Cs6K2MgSn3O11 [Pnna], Sn on Cs's site, in the growth that favours it most | ML-r2SCAN with HSE06 band edges (remark: further charges may be stable) | defect formation energy E^f for a mid-gap Fermi level 1.20 eV